Machine-learning estimates for materials that may not exist (not calculations):

With ML-DFT-r2SCAN, we obtain for Co6AlGe (Fm-3m, #225) an elastic shear modulus of 68 GPa.

With ML-r2SCAN+rVV10, we obtain for LiCuHgIn2S5 (P1, #1) an elastic shear modulus of 19.6 GPa.